ML estimates (not calculations):

With ML-r2SCAN meta-GGA, we obtain for amorphous Zr₆₈Ni₃₂ (remark: a learned potential made the glass; the modulus is about 15% above a fully relaxed glass's) a Young's modulus of elasticity of 73 GPa.
With ML-r2SCAN+rVV10 with HSE06 band edges, we obtain for hexagonal WSe₂(0001) with an orthorhombic AlInN₂(010) [wurtzite (10-10)] overlayer a valence band offset Ev(AlInN₂) − Ev(WSe₂) of -0.63 eV.
With ML-r2SCAN, quasi-harmonic to first order, we obtain for B6AsP5 [P3m1] a r²SCAN orientation-averaged coefficient of linear thermal expansion at room temperature of 3.6 ppm/°C.
Calculations on I4/mcm Ta5Si3(101) on F-43m AlSb(111)A, fit 3 with ML-r2SCAN+rVV10 (remark: this method failed a lab check) yield a work of separation W_sep of 2.45 J/m^2.
Calculations on the (10-10) surface of TiCoPt18 [P6/mmm] with ML-RPBE yield a DFT-RPBE adsorption energy E_ads of N of 0.12 eV.
With ML-r2SCAN+rVV10, we obtain for amorphous 60B₂O₃·40Lu₂O₃ (remark: a learned potential made the glass) a Young's modulus of elasticity of 80 GPa.
With ML-HSE06 hybrid DFT, we obtain for SrAg₂SiS₄ [I4̄2m, #121] an optical dielectric constant of 5.45.
Calculations on Ti₃Ag₅Pd₁₀Rh₃ [P4/mmm, #123] with ML-r2SCAN meta-GGA yield a formation enthalpy of -0.33 eV per atom.